{"formula": "K2CdSiTeSe3", "sg": "Cm", "case": "Fe on Cd's site, in the growth that favours it most", "xc": "ML-r²SCAN+rVV10 with HSE06 band edges", "remark": "further charges may be stable", "formation energy (charge -1, Fermi level at VBM) [eV]": 2.22}